1. rhombohedral silver tantalate (R3c): ML-r2SCAN shear modulus 61 GPa
2. ScGa7N8 (Cm): ML-r2SCAN shear modulus 94 GPa
3. TiNbVIn (F4̄3m): ML-r2SCAN+rVV10 shear modulus 52 GPa
4. Hf₂Ge₂InBi (P4mm): ML-r2SCAN shear modulus 53 GPa
5. LaIn₄PRuC₃ (I4/mmm): ML-r2SCAN shear modulus 49 GPa
6. BaYb₂Se₄ (P4bm): ML-r2SCAN+rVV10 shear modulus 24.6 GPa
7. InTaRhIr (I4̄m2): ML-r2SCAN shear modulus 88 GPa
8. Hf₂ZrZn₂As₄Pt₂ (I4̄2m): ML-r2SCAN shear modulus 45.6 GPa
9. Cd8B3P3 (Pca21): ML-PBEsol shear modulus 29.3 GPa
10. V₁₀Fe₂As₉P₃O₄₈ (P4₂/mnm): ML-r2SCAN+U shear modulus 110 GPa
11. Ta4Nb2C5 (C2/m): ML-r2SCAN shear modulus 176 GPa
12. ZrGa7Ir2Pt4 (Cm): ML-r2SCAN shear modulus 56 GPa
13. NbO(SO₄) (R3̄): ML-r2SCAN+U+rVV10 shear modulus 43.4 GPa
14. CrSO₄ (Cmcm): ML-r2SCAN+U shear modulus 45.5 GPa
15. La₃Zn₂Ga (P4/mmm): ML-r2SCAN shear modulus 26.1 GPa
16. Cs5Rb15Na4Te12 (P-1): ML-PBEsol shear modulus 5.8 GPa
17. RbAu₃Al₄ (P4/mmm): ML-r2SCAN+rVV10 shear modulus 23.2 GPa
18. Ca₂FeCuZn (R3m): ML-r2SCAN shear modulus 21.0 GPa
19. Cd₂Pb₂As₃N (C2): ML-r2SCAN+rVV10 shear modulus 22.3 GPa
20. PtPdCu6 (P4/mmm): ML-r2SCAN shear modulus 56 GPa
21. Ir₂₄O₅ (I4̄3m): ML-r2SCAN shear modulus 116 GPa
22. Y5Co2Si6Te4 (P-1): ML-r2SCAN shear modulus 43.3 GPa
23. Al2ZnCu7Pt6 (C2/c): ML-r2SCAN shear modulus 65 GPa
24. LaSiSb2F (Pca21): ML-r2SCAN shear modulus 30.2 GPa
25. BaLa₂Mg₂Pd₄ (Pmmm): ML-r2SCAN shear modulus 19.2 GPa
26. SrCuAuO₄ (C2/m): ML-r2SCAN shear modulus 26.6 GPa
27. Co₃Pt₄ (P6̄m2): ML-r2SCAN shear modulus 85 GPa
28. Zn₄Ca₆(O₂)(PO₄)₆ (P1̄): ML-r2SCAN shear modulus 34.4 GPa
29. NdIrGe (I422): ML-r2SCAN shear modulus 45.7 GPa
30. Ca7CdN6 (Ibam): ML-r2SCAN shear modulus 42.2 GPa
31. Ti₂₄Ta₂O₅₃ (C2): ML-r2SCAN+U shear modulus 67 GPa
32. RuIrTaSe₆ (Pmn2₁): ML-r2SCAN shear modulus 23.5 GPa